Predictions of a model fitted to DFT for known or invented materials (not simulated directly):

Calculations on rhombohedral Ta$_2$VZn$_2$C$_2$ in R-3m with ML-r2SCAN yield an estimated band gap of 0.0 eV. Calculations on FePt9Al2 in P4/mmm with ML-r2SCAN yield a plasma frequency of 3.9 eV. Calculations on a missing Cu atom in triclinic CuNiScS$_3$ in P-1 with ML-HSE06 (remark: further charges may be stable) yield a transition level above valence band (0/-1) of 0.1 eV. With ML-HSE06 + spin-orbit coupling, we obtain for GaAs/Al0.625Ga0.375P on GaP(001) (remark: this method failed a lab check) an electron barrier from the first layer into the second of -0.3 eV. With ML-r2SCAN, we obtain for a BaTi/amorphous HfO$_2$ gate stack (remark: a learned potential made the glass; this method failed a lab check) an effective work function of 3.3 eV. Calculations on K migration by the vacancy mechanism in CsKSnSe2S in P21 (charge: 2, path: the easiest) with ML-HSE06 on a learned potential's paths yield a migration barrier of 0.4 eV. Calculations on the PbHfO$_3$/BiScO$_3$ heterojunction on a (001) GdScO$_3$ substrate with an ML model of a dielectric-dependent hybrid + spin-orbit coupling (remark: this method failed a lab check) yield a hole barrier from the first layer into the second of 0.0 eV. Calculations on RhSn/AlGaN$_2$(10-10) with ML-r2SCAN yield an interface energy of 2.0 J/m². With ML-r2SCAN+rVV10 with HSE06 band edges, we obtain for a F dopant on an O site in triclinic C$_{20}$H$_{14}$O$_2$ in P-1 (remark: further charges may be stable) a transition level above valence band (+1/0) of 1.3 eV. With ML-r2SCAN, we obtain for the (10-1) surface of triclinic Ba$_3$Si$_2$B$_6$O$_{16}$ in P-1 (from the bulk band edges) an ionization energy of 6.3 eV. With ML-r2SCAN, we obtain for CoGa/O-terminated diamond(111) an interface energy of -2.9 J/m². Calculations on melt-quenched amorphous Te$_{0.62}$Sb$_{0.19}$Ga$_{0.1}$Se$_{0.09}$ with ML-r2SCAN+rVV10 (remark: a learned potential made the glass) yield a formation energy of -0.1 eV/atom. With ML-r2SCAN+rVV10, we obtain for CaZnSe2 in I-42d (remark: without LO-TO splitting) a highest zone-center phonon of 243 cm⁻¹. Calculations on triclinic C$_6$H$_8$N$_{10}$O$_{10}$ in P-1 with ML-r2SCAN, quasi-harmonic to first order yield a mean linear thermal expansion at 300 K by r2SCAN of 24 10⁻⁶/K. With ML-r2SCAN+rVV10, we obtain for melt-quenched amorphous Ta$_{0.76}$Ga$_{0.13}$Si$_{0.11}$O$_{2.31}$ (remark: a learned potential made the glass) a Young's modulus of 86 GPa. Calculations on MgSiSe2 in P4/n with ML-r2SCAN+rVV10 yield a shear modulus of 9 GPa. With ML-r2SCAN+rVV10, we obtain for a neutral missing Te atom in rhombohedral BiSbTe$_3$ in R3m (Te-rich growth conditions) a formation energy of 1.6 eV. With ML-r2SCAN+rVV10, we obtain for 1L InSe/NiSi$_2$(111) a unrelaxed work of separation of 0.3 J/m². With ML-r2SCAN, we obtain for tetragonal Ba$_3$YAlInO$_4$ in P-4m2 a formation energy of -2.5 eV per atom. With ML-PBEsol, we obtain for monoclinic HfNb$_3$O$_4$ in C2/m a phonon-limited resistivity at 300 K of 37 μΩ cm. Calculations on monoclinic Sr$_7$HgTe$_7$ in Pm with ML-r2SCAN yield an electron effective mass of 0.6 electron masses. With ML-r2SCAN, quasi-harmonic to first order, we obtain for orthorhombic Sr$_2$OsO$_3$N in Cmcm a mean linear thermal expansion at 300 K by r2SCAN of 8 10⁻⁶/K. With ML-r2SCAN, we obtain for hexagonal SmPdTl in P-62m a formation energy of -0.7 eV per atom. Calculations on amorphous Al69Si16Y15 oxide with ML-r2SCAN (remark: a learned potential made the glass) yield a static dielectric constant of 9.